Predictions of a model fitted to DFT for materials that may not exist:

Formula, Symmetry, System, Method, Remark, Result
"Pb₀.₅Ba₀.₅TiO₃/PbTiO₃ heterojunction, strained to CaSnO₃ (001)", -, -, an ML model of a dielectric-dependent hybrid+SOC, this method failed a lab check, valence-band edge of the first layer above that of the second layer -0.25 eV
AuPt₃Zn₈Nb₂Hf₈, "P1, #1", -, ML-r2SCAN meta-GGA, -, bulk elastic modulus 147 GPa
CdSr₁₅O₁₆, "Im-3m, #229", -, ML-r2SCAN meta-GGA, -, predicted bandgap energy 3.38 eV
AlInAg₂Se₄, "I-4, #82", "neutral Se-site vacancy, Se-rich growth conditions", ML-r²SCAN+rVV10, -, energy of formation 2.38 eV
HfRu on AlGaAs2(001), -, -, ML-r2SCAN meta-GGA, -, specific interfacial energy 1.13 J/m2
Ca8Al6Ga6CuSO32, P-1, -, ML-r2SCAN meta-GGA, -, E_f -2.67 eV/atom
Cmcm Ca3VN3(001) on Fm-3m Mg2Si(111), -, -, ML-r²SCAN+rVV10 with HSE06 band edges, -, valence-band edge of the film above that of the substrate -1.03 eV
MoCu₂Se₄, "P-42m, #111", "Mo-site vacancy, Δμ at the growth limit of lowest defect ΔH_f", ML-r²SCAN+rVV10 with HSE06 band edges, further charges may be stable, defect formation energy at mid-gap 1.59 eV